Surrogate-model predictions

formula; theory; ideal work of separation (W_sep) [J m⁻²]
film of TbHg(110) (Pm-3m) on TaN(100) (Fm-3m); surrogate r²SCAN+rVV10; 2.27
film of TaRuSb(100) (F-43m) on SrTiO3(100) (Pm-3m); surrogate r²SCAN+rVV10; 1.61
film of VB2(10-12) (P6/mmm) on NbSb2(20-1) (C2/m); surrogate r²SCAN+rVV10; 2.38
film of Nb4N5(100) (I4/m) on Cd(10-10) (P63/mmc); surrogate r²SCAN+rVV10; 1.29